Approximate values from a learned model (not simulated directly):

crystal & symmetry & functional & G [GPa] \\
\hline
MgZr2N3 & P63/mcm & ML-r2SCAN & 152 \\
orthorhombic LaRu2Si & Cmcm & ML-r2SCAN & 48.3 \\
monoclinic In7Hg3Ge4S12 & P21/c & ML-r²SCAN+rVV10 & 16.5 \\
Cu3Au3V2 & P-62m & ML-r2SCAN & 50 \\
tetragonal CaZr2ON2 & P4/nmm & ML-r2SCAN & 130 \\
TbDy3Al8 & R3m & ML-r2SCAN & 67 \\
orthorhombic CaTi6N8 & Fmmm & ML-r²SCAN+rVV10 & 154 \\
tetragonal V3Sn2 & I4/mmm & ML-r2SCAN & 60 \\
tetragonal ZrSiN & P4/nmm & ML-PBEsol & 117 \\
monoclinic Ti4Cu9Zn3 & P2/m & ML-r2SCAN & 54 \\
trigonal Zr7Sc28TaZn7 & P31m & ML-r2SCAN & 38.5 \\
monoclinic NaFeAl4O8 & P2/m & ML-r²SCAN+rVV10 & 96 \\
tetragonal Ba4Mg2Cd3Si2Pt2 & I4/mmm & ML-PBEsol & 18.5 \\
triclinic Ca3Sc2Ga2Ag & P1 & ML-r2SCAN & 23.8 \\
triclinic Sc2CuNiPd2Pt2 & P1 & ML-r2SCAN & 60 \\
Ca3Bi3In8 & Immm & ML-r2SCAN & 11.7 \\